Neural-network predictions for possibly hypothetical materials (not calculations):

With ML-r²SCAN, we obtain for CaMg$_3$Ni$_8$ in R3m an estimated electronic band gap of 0.00 eV.

With ML-r²SCAN, we obtain for Mg2MnAg3Sb2As in Imm2 a bulk modulus K of 67 GPa.

With ML-HSE, we obtain for a H interstitial defect in Se in P3$_1$21 (remark: further charges may be stable) a charge-state transition level (0/-) referenced to the VBM of 0.91 eV.

Calculations on Cd in Cu at 850 K with ML-r²SCAN yield a ΔG$_{seg}$ at grain boundaries of -0.49 eV.

With ML-r²SCAN+rVV10 with HSE06 band edges, we obtain for In on the Sn site in SnS in Pnma (remark: further charges may be stable) a charge-state transition level (+/0) referenced to the VBM of 0.23 eV.

With ML-r²SCAN+rVV10 with HSE06 band edges, we obtain for monolayer ZrSe2 on Sb(0001) (remark: this method failed a lab check) an E$_c$ − E$_F$ at the interface of 0.21 eV.

With ML-r²SCAN, we obtain for NbIn$_2$Sn$_2$Pb$_2$O$_{11}$ in P$\bar{1}$ (at 300 K) a κ$_{lat}$ without phonon-isotope scattering of 1.75 W m-1 K-1.

Calculations on Fd-3m TiW(100) [bcc (100)] on Pnma TaVO5(100) with ML-r²SCAN+rVV10 with HSE06 band edges (remark: this method failed a lab check) yield an E$_c$ − E$_F$ at the interface of 0.10 eV.

Calculations on a-Hf$_{22}$Zr$_{9.1}$Al$_{2.7}$O$_{66.2}$ with ML-r²SCAN (remark: a learned potential made the glass) yield a static relative permittivity ε$_r$ of 19.8.

Calculations on SnHgAg2Te4 in #112 with ML-r²SCAN+rVV10 yield a formation energy per atom of -0.13 eV atom⁻¹.

Calculations on N on the S site in InS in R3m (in the growth that favours it most) with ML-r²SCAN+rVV10 with HSE06 band edges (remark: further charges may be stable) yield a formation energy with the Fermi level at midgap of 2.39 eV.

With ML-r²SCAN, we obtain for the (112) surface of Ta$_7$Co$_6$Ge$_2$B in P4/mmm a specific surface energy of 2.59 J m-2.

Calculations on amorphous SiO2/HfO2 with an oxide layer of 75% Cs and 25% Sr with ML-r²SCAN (remark: a learned potential made the glass; this method failed a lab check; the HfO2 is largely crystalline) yield a Vth change of -2.056 V.

Calculations on β-Al0.75Ga1.25O3/β-Al0.75In0.25GaO3 on β-Ga2O3(010) with an ML model of a dielectric-dependent hybrid + spin-orbit coupling (remark: this method failed a lab check) yield a CBO (β-Al$_{0.75}$In$_{0.25}$GaO$_3$ relative to β-Al$_{0.75}$Ga$_{1.25}$O$_3$) of -0.26 eV.

Calculations on Pr$_6$TcO$_{12}$ in R$\bar{3}$ with ML-HSE (remark: 4f levels left out) yield an estimated electronic band gap of 1.76 eV.

Calculations on CsSbHfSe$_3$ in Cm with ML-r²SCAN yield a Tr(κ$_L$)/3 of the isotopically pure material at 300 K (BTE, r2SCAN functional) of 0.87 W m-1 K-1.